Calculated results with some random noise added

hexagonal lanthanum(III) oxide (P$\bar{3}$m1), B hopping between interstitial positions, 1- charge state, unpaired electrons: 2 by approximate HSE06 (remark: If the spin changes on the way, to 0 unpaired electrons, the barrier in r2SCAN could be as low as 1.32 eV; If the spin changes on the way, to 0 unpaired electrons, the barrier in HSE06 could be as low as 1.39 eV) => migration energy barrier E$_m$ parallel to the (0 0 1) plane 1.81 eV
α-aluminium oxide, vacant O site by approximate HSE06 => (2+/+) charge transition level above the VBM 3.57 eV
β-Si3N4 (P63/m), Mg on Si's site next to O on N's site by approximate HSE06 => pair binding energy for Mg$_\text{Si}^{0}$ + O$_\text{N}^{+}$ ⇌ (Mg$_\text{Si}$-O$_\text{N}$)$^{+}$ (> 0 is attractive) 1.36 eV
orthorhombic disilicon dinitride oxide (Cmc2$_1$), Au hopping between interstitial positions, 1+ charge state by approximate r²SCAN => [0 0 1] migration barrier 0.3 eV
gallium(III) nitride (GaN), Mo hopping between interstitial positions, 3+ charge state, unpaired electrons: 3 by approximate r²SCAN (remark: If the spin changes on the way, to 1 unpaired electrons, the barrier in r2SCAN could be as low as 1.70 eV; If the spin changes on the way, to 1 unpaired electrons, the barrier in HSE06 could be as low as 1.93 eV) => migration energy barrier E$_m$ parallel to the (0 0 1) plane 2.03 eV
zinc blende boron nitride, vacant B site next to substitutional S on the N site by approximate HSE06 (remark: S_N–v_B(0) has rearranged away from the named sites) => (+/0) charge transition level above the VBM 1.27 eV
rhombohedral lithium metatantalate (R3c), C hopping between interstitial positions, 2- charge state by approximate r²SCAN (remark: The lowest form's or the saddle's largest moves, in the smaller cell and then in HSE06, add up to over 0.8 Å, so HSE06's value is less sure) => E$_m$ (3D) 1.05 eV
wurtzite beryllia, vacant O site next to substitutional B on the Be site by approximate HSE06 (remark: B_Be–v_O can rearrange into a lower defect) => pair binding energy for B$_\text{Be}^{+}$ + Va$_\text{O}^{0}$ ⇌ (B$_\text{Be}$-Va$_\text{O}$)$^{+}$ (> 0 is attractive) 0.18 eV
anatase titania (I4$_1$/amd), Mo hopping between interstitial positions, 4+ charge state by approximate r²SCAN (remark: If the spin changes on the way, to 2 unpaired electrons, the barrier in r2SCAN could be as low as 1.45 eV; If the spin changes on the way, to 2 unpaired electrons, the barrier in HSE06 could be as low as 1.45 eV) => E$_m$ (3D) 1.9 eV
monoclinic hafnium dioxide (P2$_1$/c), substitutional Sr on the Hf site next to substitutional Mg on the Hf site by approximate HSE06 (remark: the host may rearrange around Mg_Hf–Sr_Hf(0); the host may rearrange around Sr_Hf(0)) => pair binding energy for neutral defects (> 0 is attractive) 1.25 eV
4H-SiC (P63mc), P on Si's site next to S on C's site by approximate HSE06 => (2+/+) charge transition level above the VBM 1.5 eV
cubic Y2O3 (Ia-3), interstitial H next to interstitial O by approximate HSE06 => (2+/+) charge transition level below the CBM 5.42 eV